Estimated by a model fitted to DFT

- zinc-blende Si0.5Ge0.5 (No. 216), complex of the Cu interstitial and F at the Ge position, an ordered alloy: ML-estimated HSE (remark: shallow levels aren't counted) transition level above valence band (+1/0) 0.54 eV
- hexagonal La2O3 (P-3m1), C on La's site next to F on O's site: estimated HSE (remark: shallow levels aren't counted) transition level above valence band (+4/+3) 0.29 eV